Surrogate-model predictions

## SiC [F-43m, No. 216], diffusion of interstitial nitrogen, 3C, singly negative
surrogate r²SCAN results
migration barrier: 2.1 eV